- Ta2Cu3Rh3 intermetallic (Pmmm, orthorhombic): ML-PBEsol electronic density of states at the Fermi level N(EF) 0.48 per eV per atom
- Mg6NiIn (P4/mmm): ML-r2SCAN reflectance (λ = 650 nm) 77 %
- tantalum bismuth oxide Ta2BiO8 (P-1, triclinic): ML-r2SCAN density 8.1 g/cm3
- cobalt iron fluoride CoFeF6 (R-3, rhombohedral): ML-r²SCAN+U vibrational contribution to the free energy at 298 K 27 meV/atom
- Ca3CuAg3 (C2/m): ML-r2SCAN interband imaginary permittivity ε″ at 0.75 eV 46
- indium uranium bromide InUBr4 (C2/c, monoclinic): ML-r²SCAN+rVV10 splitting between the top valence band and the next same-spin band 0.01 eV
- zinc palladium platinum oxide Zn4Pd3Pt3O16 (P3, trigonal): ML-r2SCAN electronic zero-frequency reflectivity R(0) 0.24
- Ba2PoF8 (Imm2, orthorhombic): ML-HSE06 predicted minimum direct band gap 6.3 eV